Approximate values from a learned model for materials that may not exist (not simulated directly):

When cubic NiCr5O8 (F-43m) is calculated with ML-r2SCAN, the ratio of absorption cross-section to particle volume for a small sphere suspended in water at wavelengths of 700 to 1350 nm is 4.20 μm²/μm³.
When tetragonal VSbGa6 (P4/mmm) is calculated with ML-r2SCAN, the wavelength of the dip in R(λ) is 556 nm.
We ran ML-r2SCAN on tetragonal ZnGe (P4/mmm) and found that its plasmonic FOM (−Re ε/Im ε) at 633 nm is 1.48.
We ran ML-r2SCAN+rVV10 on a film of thallium(0001) on aluminium diboride-type yttrium diboride (10−11) (remark: this method failed a lab check) and found that its metal–substrate work of adhesion Wa (not exceeding 2σ_metal) is 0.95 J m-2.
When SrSn3Se4 (Cc) is calculated with ML-r2SCAN+rVV10, the second-order elastic constant C13 is 20 GPa.
We ran ML-r2SCAN on orthorhombic Al7IrW12O48 (Pmmm) and found that its electron Fröhlich coupling constant is 4.8.
We ran ML-r2SCAN+U on K3CdFeIrF12 (C2) and found that its electron DOS mass mde is 17.5 m_0.
When tetragonal VNi6Zn (P4/mmm) is calculated with ML-r2SCAN, the plasmonic FOM (−Re ε/Im ε) at 633 nm is 0.43.
We ran ML-r2SCAN on orthorhombic PbIrO3 (Pmma) and found that its D(EF) is 0.416 per eV per atom.
When Te on Zn's site in Zn4CdHg3Te8 (P21212) is calculated with ML-r2SCAN with HSE06 band edges (remark: further charges may be stable), the (0/−1) thermodynamic transition level below the conduction band edge is 0.20 eV.
We ran ML-r2SCAN+rVV10 on orthorhombic Y7Si3Tc12Ir (Cmce) and found that its Im ε_inter at ħω = 2 eV is 24.6.
When tetragonal Ba2Sc2W2Rh (I4/mmm) is calculated with ML-r2SCAN+rVV10, the plasma frequency along the direction where it is lowest is 1.26 eV.
We ran ML-r2SCAN+rVV10 on La5P4Se (Immm) and found that its ratio of absorption cross-section to particle volume for a small sphere suspended in water at wavelengths of 400 to 700 nm is 10.4 μm²/μm³.
We ran ML-r2SCAN with spin–orbit coupling on rhombohedral RaTiI6 (R-3m) and found that its r2SCAN+SOC band gap is 0.59 eV.
When tetragonal YZrRh2 (P4/mmm) is calculated with ML-r2SCAN, the crystal binding energy relative to isolated atoms is 6.01 eV/atom.
We ran ML-r2SCAN on rhombohedral Zr2FeNiSb2 (R3m) and found that its hole effective mass along the c axis is 1.86 m_0.